cadmium metatitanate (CdTiO3) (space group Fmm2)
functional: ML-DFT-r2SCAN
electronic permittivity: 5.67

Ta2C (10-10) (P-3m1) on a BeS (100) (F-43m) substrate
functional: ML-r²SCAN+rVV10 with HSE06 band edges
remark: this method failed a lab check
electron barrier: 1.50 eV